Properties predicted by machine learning.

Crystal, Symmetry, Case, Method, Remark, Result
amorphous SiO₂/HfO₂ gate stack with 75% Lu–25% Po oxide dipole layer, -, -, ML-r2SCAN, a learned potential made the glass; this method failed a lab check; the HfO2 is largely crystalline, ΔVt -0.614 V
C₁₄H₁₆, "P1̄, no. 2", -, ML-HSE06, -, clamped-ion dielectric permittivity ε(∞) 2.80
RbSb₂, "C2/m, no. 12", substitutional Se on the Sb site, ML-r2SCAN+rVV10 with HSE06 band edges, further charges may be stable, (+1/0) level relative to the valence band maximum 0.23 eV
full-Heusler Fe₂TiSi, -, substitutional vanadium on the Si site, ML-r2SCAN with HSE06 band edges, further charges may be stable, (0/-1) level relative to the valence band maximum 0.79 eV
TlSbPbO₂F₅, "P31m, no. 157", -, ML-r2SCAN, -, ε_∞ (r2SCAN) 3.19
La₀.₄₄Hf₀.₃Al₀.₂₆O₁.₆₅ glass, -, -, ML-r2SCAN+rVV10, a learned potential made the glass, E_form -3.64 eV atom⁻¹
Sr₂CoMoO₆, "P1̄, no. 2", "(101̄) surface plane, from the bulk band edges", ML-r2SCAN+U, -, E_vac − E_VBM 5.03 eV
Mg₄Ga₆Cu₉SnPd, "Cmce, no. 64", -, ML-r2SCAN, -, heat of formation -0.20 eV atom⁻¹
"Si–N–H glass (29 at.% Si, 35 at.% N and 36 at.% H, mass density 2.274 g cm⁻³)", -, -, ML-r2SCAN, a learned potential made the glass, ε(0) 5.99
"InP/InP₀.₃₁₂₅As₀.₆₈₇₅ heterojunction, coherently strained to (110)-oriented MgS₀.₅Te₀.₅", -, -, ML-HSE06 with spin–orbit coupling, this method failed a lab check, valence band offset E_v(InP) − E_v(InAs₀.₆₈₇₅P₀.₃₁₂₅) -0.25 eV
K₃MnAs₃O₈, "R3m, no. 160", -, ML-r2SCAN+U, -, hole eff. mass 11.5 mₑ
Ca₂GdMoO₆, "C2/m, no. 12", -, ML-r2SCAN+U, -, heat of formation -3.04 eV atom⁻¹
InAlN2, Pna21, Pd on In's site, "an ML model of the study of a defect (r2SCAN, against HSE06's band edges)", further charges may be stable, E_f(defect) at E_F = (E_V + E_C)/2 for the most favorable chemical potentials 5.26 eV
MnCrNbO₆, "P4₂nm, no. 102", (110) surface plane, ML-r2SCAN, -, γ_surf 1.13 J/m^2
Ba2SrWO6, C2/m, "Ti on W's site, in the growth that favours it most", ML-r2SCAN with HSE06 band edges, further charges may be stable, defect formation enthalpy with the Fermi energy at midgap 0.59 eV
SrZrO3/YAlO3 on NdScO3(001), -, -, an ML model of a dielectric-dependent hybrid with spin–orbit coupling, this method failed a lab check, conduction band offset E_c(YAlO₃) − E_c(SrZrO₃) 1.15 eV
I-42m Zr3GeO8(001) on Fm-3m TiN(100), -, -, ML-r2SCAN+rVV10, this method failed a lab check, W_sep 1.76 J/m^2
Zn₀.₅₉Sn₀.₂₆W₀.₁In₀.₀₅O₁.₄₈₅ glass, -, -, ML-r2SCAN+rVV10, a learned potential made the glass, density 6.30 g/cm³
SnBi₄Te₃Se, "P2/m, no. 10", -, ML-r2SCAN+rVV10, -, plasma energy 1.42 eV
Mo₈B₃, "P4, no. 75", (101) surface plane, ML-r2SCAN, -, γ_surf 3.10 J/m^2
Mg2VPtP, P4/mmm, -, ML-r2SCAN, -, plasma energy 3.42 eV
HoTiTaS₆, "Pc, no. 7", (010) surface plane, ML-r2SCAN, 4f levels left out, E_vac − E_VBM 6.42 eV
Li₂MgSiO₄, "Pc, no. 7", "neutral O-site vacancy, O-rich growth conditions", ML-r2SCAN, -, formation energy E_f 6.38 eV
monoclinic MoO₂(010)/orthorhombic CaSO₄(001), -, -, ML-r2SCAN+rVV10 with HSE06 band edges, this method failed a lab check, φ_Bn 5.19 eV
amorphous Sm0.6Ti0.4O1.7 on 4H-SiC, -, -, ML-r2SCAN with hybrid band edges, a learned potential made the glass; this method failed a lab check; 4f levels left out, electron barrier height -0.08 eV
Ge₀.₇₁Zr₀.₂₉O₂ glass, -, -, ML-r2SCAN+rVV10, a learned potential made the glass, Young's modulus of elasticity 68 GPa
Hf₈₆N₁₄ glass (mass density 2.417 g cm⁻³), -, -, ML-r2SCAN+rVV10, a learned potential made the glass, E_form -0.28 eV atom⁻¹
AgNb₃O₈, "Cm, no. 8", -, ML-HSE06, -, estimated E_g 3.10 eV
Y₄FeTe₃, "Cmcm, no. 63", (010) surface plane, ML-RPBE, -, ΔE_ads(CO) at the RPBE level -1.09 eV
KCl, "Cmcm, no. 63", -, ML-HSE06, -, estimated E_g 6.51 eV
Y solute in Ru at 450 K, -, -, ML-r2SCAN, -, Gibbs free energy of grain boundary segregation -1.15 eV
TiGeO₄, "P2₁2₁2, no. 18", O interstitial, ML-HSE06, further charges may be stable, (+1/0) level relative to the valence band maximum 1.18 eV